Estimates, from a fitted model

For each compound: ML-estimated shear modulus [GPa]; ML-estimated thermal conductivity [W/m·K]; ML-estimated bulk modulus [GPa]; ML-estimated Debye characteristic temperature [K]; ML-estimated melting point T_m [kelvin]
Zr3Si0.6Ge0.4C2: 119 22.4 170 568 2700
ZnSNi2Sb2: 44.7 21.3 100 297 1100
TmHO2: 54 3.50 110 395 1600
Mn0.976Fe0.011Sr0.003Mg0.001CO3: 47.2 4.49 110 521 1300
MgRuO3: 73 6.6 180 541 1600
B3Ir4Pt: 102 20.9 320 308 1800
rubidium copper trifluoride: 26.7 2.03 49 303 1100
KZnLaTe3: 11.8 0.89 20 155 1200
Sn0.885S0.0896Se0.0224O0.0018: 17.7 12.0 46 172 580
LaAl0.4Ni4.6: 58 20.4 130 368 1500
Rb4OF2: 10.7 0.90 23 197 840
Fe0.92Ni0.08: 70 55 150 426 1600
La0.75Sr0.25B6: 132 63 170 771 2900
Al2Nb: 93 25.7 140 526 2000
Gd2C2O7: 48.7 2.25 110 423 1500
Hf0.96Zr0.04C0.94: 192 33.8 240 567 4000
InBMo: 97 27.3 180 416 1700
InH2: 10.1 6.3 16 203 360
Eu2Na3Sb2As: 17.9 1.50 28 199 1200
Ru3C: 127 20.4 310 452 1900
Mn3Ga2Si3O12: 84 3.64 170 633 1700
Ni2P3: 73 21.2 140 483 1200
P-3m1 Tb3Bi2: 30.6 2.73 61 179 2100
Pd3Mn2As4: 31.7 5.9 90 230 1100